Machine-learning estimates, not calculations

Pb2ZrTiO6(100) [perovskite (110)] grown on InP(110) / estimated r2SCAN+rVV10 / interfacial work of separation: 1.21 J m⁻²
Fd-3m YNi2(100) on I41/amd YSi2(001) / estimated r2SCAN+rVV10 / interfacial work of separation: 3.41 J m⁻²
CuAl2(101) grown on BaCu2S2(001) / estimated r2SCAN+rVV10 (remark: this method failed a lab check: work of separation) / interfacial work of separation: 2.16 J m⁻²
Ccce AuSn4(010) on P-4m2 InGaSb2(001) [zincblende (100)] / estimated r2SCAN+rVV10 (remark: this method failed a lab check: work of separation) / interfacial work of separation: 1.08 J m⁻²
CaAg(010) grown on HfSiO4(110) / estimated r2SCAN+rVV10 (remark: this method failed a lab check: work of separation) / interfacial work of separation: 0.97 J m⁻²
BaNb7O9(001) grown on Mo5Si3(100) / estimated r2SCAN+rVV10 / interfacial work of separation: 2.14 J m⁻²
P42/n Hf3Ge(100) on R-3c LaAlO3(01-12) / estimated r2SCAN+rVV10 (remark: this method failed a lab check: work of separation) / interfacial work of separation: 2.08 J m⁻²
P42/mnm RuO2(100) on P63/mmc Mg(10-11) / estimated r2SCAN+rVV10 / interfacial work of separation: 3.68 J m⁻²